Rough figures, taken from calculations and perturbed at random

| Compound | Space group | Case | Method | Remark | Result |
|---|---|---|---|---|---|
| monoclinic HfO2 | P21/c | C substituting for O and the Y_Hf substitutional defect side by side | approximate HSE06 | C_O–Y_Hf(+5) has rearranged away from the named sites; C_O–Y_Hf(+5) may not be converged; the host may rearrange around C_O(+6); C_O(+6) may not be converged | complex binding energy for total charge +5 1.42 eV |
| InGaZnO4 | P2/m | Al substituting for Ga and a single Al atom replacing Zn side by side, an ordered alloy | approximate HSE06 | - | pair binding energy at total charge +1 -0.27 eV |
| SiC | F-43m | migration of interstitial H, 3C, charge -1 | approximate r2SCAN | The final single points moved r2SCAN's barrier by -0.21 eV, so it depends on the k-points, or on which electronic state a run finds; At the lowest form or the saddle a carrier is only weakly bound, and spreads over much of the supercell | migration energy (in all three dimensions) 1.29 eV |
| wurtzite GaN | - | Li_Ga-Li_i complex | approximate HSE06 | - | binding energy in the neutral charge state 3.35 eV |
| α-Al2O3 | R-3c | magnesium in place of one aluminum atom paired with interstitial hydrogen | approximate HSE06 | - | transition level above valence band (0/-2) 6.14 eV |
| alpha-quartz SiO2 | - | Hf_Si substitutional defect directly beside the Si monovacancy | approximate HSE06 | the host may rearrange around Hf_Si–v_Si(-1); Hf_Si–v_Si(-4) can rearrange into a lower defect; Hf_Si–v_Si(-4) has rearranged away from the named sites; Hf_Si–v_Si(-4) may not be converged; Hf_Si–v_Si can rearrange into a lower defect | thermodynamic -1/-4 level above the valence band 6.17 eV |